ML-r²SCAN gives Ti3Ga2 in I4/mmm a bulk modulus K of 120 GPa. ML-r²SCAN gives Ga2SiTe in I-42d, no. 122 an average lattice thermal conductivity κL at room temperature without isotope scattering (Boltzmann transport equation, r2SCAN) of 12.6 W/(m·K). ML-r2SCAN+U predicts that a (100)-oriented V3Na2O8 surface in P4bm, no. 100 has an E_surf of 0.61 J/m^2. ML-r²SCAN predicts that the CaGa–a-ZrO2 interface (remark: a learned potential made the glass; this method failed a lab check) has a Φm,eff of 3.54 eV. ML-r²SCAN predicts that In3CuSb2Te2 in Fmm2, no. 42 has a bulk modulus K of 44.7 GPa. ML-r²SCAN gives AuNiB in P4/nmm, no. 129 a plasma energy of 4.67 eV. ML-r2SCAN+rVV10 gives Rb4ZnSb2 in R-3m an effective hole mass of 2.87 mₑ. ML-r²SCAN predicts that a (110)-oriented CeO5Se surface in C2/c, no. 15 (from the bulk band edges) has an ionization potential (IP) of 8.64 eV.